Surrogate-model predictions

Compound  Method  Remark  Result
P63/mmc Tl(10-11) on Pmn21 Cu3AsS4(010)  ML-estimated r²SCAN+rVV10  this method failed a lab check: work of separation  ideal work of separation (W$_{sep}$) 0.77 J m⁻²
tetragonal YSi$_2$(001)/orthorhombic Ru$_4$Si$_3$(001) junction  ML-estimated r²SCAN+rVV10  -  ideal work of separation (W$_{sep}$) 3.52 J m⁻²
orthorhombic ZrSi(010)/monoclinic HfSe$_3$(101) junction  ML-estimated r²SCAN+rVV10  this method failed a lab check: work of separation  ideal work of separation (W$_{sep}$) 1.21 J m⁻²
L10 MnPt(101)/tetragonal MoO$_2$(100) junction  ML-estimated r²SCAN+rVV10  -  ideal work of separation (W$_{sep}$) 1.62 J m⁻²
fcc Rh(100)/monoclinic Pt$_3$Si(11-1) junction  ML-estimated r²SCAN+rVV10  -  ideal work of separation (W$_{sep}$) 4.28 J m⁻²
hexagonal TaB$_2$(10-12)/orthorhombic Ba$_3$P$_4$(110) junction  ML-estimated r²SCAN+rVV10  this method failed a lab check: work of separation  ideal work of separation (W$_{sep}$) 2.26 J m⁻²
cubic Mo$_3$Ge(100)/SiO$_2$(110) (I-42d) junction  ML-estimated r²SCAN+rVV10  this method failed a lab check: work of separation  ideal work of separation (W$_{sep}$) 2.93 J m⁻²
Fm-3m HgF2(100) on F-43m GaAs(100)  ML-estimated r²SCAN+rVV10  -  ideal work of separation (W$_{sep}$) 2.24 J m⁻²
tetragonal V$_3$B$_2$(110)/cubic TiNiSn(110) junction  ML-estimated r²SCAN+rVV10  this method failed a lab check: work of separation  ideal work of separation (W$_{sep}$) 4.56 J m⁻²
orthorhombic Cr$_3$C$_2$(001)/tetragonal TaAs(103) junction  ML-estimated r²SCAN+rVV10  -  ideal work of separation (W$_{sep}$) 3.33 J m⁻²
trigonal Sc$_2$C(10-10)/cubic ThN(100) junction  ML-estimated r²SCAN+rVV10  -  ideal work of separation (W$_{sep}$) 1.67 J m⁻²
fcc Cu(100)/cubic PbTe(100) junction  ML-estimated r²SCAN+rVV10  this method failed a lab check: work of separation  ideal work of separation (W$_{sep}$) 1.4 J m⁻²
hexagonal V$_2$AlC(0001)/orthorhombic Rb$_2$S$_3$(110) junction  ML-estimated r²SCAN+rVV10  this method failed a lab check: work of separation  ideal work of separation (W$_{sep}$) 1.89 J m⁻²
tetragonal Ba$_4$As$_2$O(001)/monoclinic HfZrO$_4$(001) [ferroelectric hafnia (100)] junction  ML-estimated r²SCAN+rVV10  -  ideal work of separation (W$_{sep}$) 1.01 J m⁻²
C2/m TaSb2(001) on F-43m NiMnSb(111)  ML-estimated r²SCAN+rVV10  -  ideal work of separation (W$_{sep}$) 2.83 J m⁻²
Pnma Ni2Si(101) on P42/mnm MgH2(101)  ML-estimated r²SCAN+rVV10  this method failed a lab check: work of separation  ideal work of separation (W$_{sep}$) 1.88 J m⁻²
orthorhombic TiSi(110)/A15 Nb$_3$Au(100) junction  ML-estimated r²SCAN+rVV10  -  ideal work of separation (W$_{sep}$) 3.77 J m⁻²
antifluorite Mg$_2$Si(111)/tetragonal Bi$_2$O$_2$Se(101) junction  ML-estimated r²SCAN+rVV10  -  ideal work of separation (W$_{sep}$) 1.19 J m⁻²
orthorhombic Pd$_2$B(101)/hexagonal GaN(11-20) junction  ML-estimated r²SCAN+rVV10  this method failed a lab check: work of separation  ideal work of separation (W$_{sep}$) 1.79 J m⁻²
L10 NbIr(100)/bcc W(111) junction  ML-estimated r²SCAN+rVV10  -  ideal work of separation (W$_{sep}$) 6.12 J m⁻²
tetragonal Ba$_2$Nb$_5$O$_9$(001)/hexagonal TiSe(10-10) junction  ML-estimated r²SCAN+rVV10  -  ideal work of separation (W$_{sep}$) 0.75 J m⁻²
P6422 TaSi2(0001) on P63/mmc BaAgSb(0001)  ML-estimated r²SCAN+rVV10  this method failed a lab check: work of separation  ideal work of separation (W$_{sep}$) 0.73 J m⁻²
Ce(111)/rock salt-structured KCl(110) interface  ML-estimated r²SCAN+rVV10  this method failed a lab check: a work of adhesion's change between two substrates  separation work 0.6 J m⁻²
monoclinic Ir$_4$Si$_5$(001)/1T-PtTe$_2$(0001) junction  ML-estimated r²SCAN+rVV10  -  ideal work of separation (W$_{sep}$) 1.1 J m⁻²